Calculated results with some random noise added

approximate r2SCAN meta-GGA run on CdTe (space group F-43m), Mg migration by the interstitial mechanism, zinc-blende, charge +2 finished: migration barrier in all three dimensions = 0.83 eV